# Surrogate-model predictions for known or invented materials

Q: What does ML-DFT-r2SCAN give for YMg2Cr3S8 (R-3m)?
A: The largest spin moment within a sphere is 2.8 μB.

Task: estimate the ML-DFT-r2SCAN result for CePt3Al5 (Pnma).
Answer: largest spin moment within a sphere 0.9 μB